Predictions of a model fitted to DFT for possibly hypothetical materials (not first-principles results)

With ML-r²SCAN+rVV10 with HSE06 band edges, we obtain for Ni(111)/single-layer Sb₂Te₃ (remark: this method failed a lab check) an electron barrier of -0.3 eV.